ML estimates for possibly hypothetical materials (not first-principles results).

cubic LaZn(100) on top of cubic BaSnO3(100) by ML-r2SCAN+rVV10 with HSE06 band edges (remark: this method failed a lab check) → n-type Schottky barrier -0.90 eV
Fm-3m Cu(100) on Cmcm Sr3Sn2O7(100), fit 2 by ML-r2SCAN+rVV10 with HSE06 band edges (remark: this method failed a lab check) → n-type Schottky barrier 0.69 eV
P21/m HfTe3(001) on P63mc CdS(11-20), fit 3 by ML-r2SCAN+rVV10 with HSE06 band edges (remark: this method failed a lab check) → n-type Schottky barrier 0.86 eV
tetragonal W2B(211) on top of tetragonal GdVO4(100) by ML-r2SCAN+rVV10 with HSE06 band edges (remark: this method failed a lab check; 4f levels left out) → n-type Schottky barrier 0.54 eV
orthorhombic BiTi8O7(010) on top of orthorhombic Ag3PS4(010) by ML-r2SCAN+rVV10 with HSE06 band edges (remark: this method failed a lab check) → n-type Schottky barrier 0.91 eV
tetragonal NbPd3(001) on top of cubic MgIn2S4(100) by ML-r2SCAN+rVV10 with HSE06 band edges (remark: this method failed a lab check) → n-type Schottky barrier 0.42 eV
cubic ZrRu(110) on top of orthorhombic Rb2S5(001) by ML-r2SCAN+rVV10 with HSE06 band edges (remark: this method failed a lab check) → n-type Schottky barrier 1.29 eV
tetragonal RuO2(110) on top of cubic CaS(100) by ML-r2SCAN+rVV10 with HSE06 band edges (remark: this method failed a lab check) → n-type Schottky barrier 2.49 eV
tetragonal ZrH2(101) on top of cubic PbS(100) by ML-r2SCAN+rVV10 with HSE06 band edges (remark: this method failed a lab check) → n-type Schottky barrier -0.39 eV
Immm Ti3B4(001) on P-3m1 La2O3(01-11) by ML-r2SCAN+rVV10 with HSE06 band edges (remark: this method failed a lab check) → n-type Schottky barrier 0.95 eV
orthorhombic Mo2C(010) on top of cubic SrS(100) by ML-r2SCAN+rVV10 with HSE06 band edges (remark: this method failed a lab check) → n-type Schottky barrier 0.56 eV
cubic Pt(111) on top of monoclinic Y2SiO5(20-1) by ML-r2SCAN+rVV10 with HSE06 band edges (remark: this method failed a lab check) → n-type Schottky barrier 3.57 eV